Properties predicted by machine learning for materials that may not exist.

Cu6VWSe8 (F-43m), (210) surface, from the bulk band edges
functional: ML-r2SCAN+rVV10
CBM depth below vacuum: 4.27 eV

BaCaFP (#129)
functional: ML-r²SCAN
frequency of the most intense IR-active phonon: 235 1/cm

Be₃Mn₄O₁₂Si₃Te (#218)
functional: ML-r2SCAN+U and HSE06
square of the largest thickness-shear coupling factor k: 1.0 %

CaF₆Sn (#148), O incorporated on the F sublattice, growth conditions giving the lowest defect formation energy
functional: ML-r2SCAN with HSE06 band edges
remark: further charges may be stable
charge-state 0 formation energy (EF at the VB maximum): 2.16 eV

B₂C₂Mg (#58)
functional: ML-r²SCAN
birefringence: 0.707

LaScSe₈Th₁₀ (#156)
functional: ML-r²SCAN
interconnect figure of merit ρλ: 25.9 ×10⁻¹⁶ Ω m²

LaCu2PC (Cmcm)
functional: ML-r²SCAN
RMS Fermi velocity: 4.76 ×10⁵ m/s

IrPd₅V₂ (#38)
functional: ML-r²SCAN
RMS Fermi velocity: 2.44 ×10⁵ m/s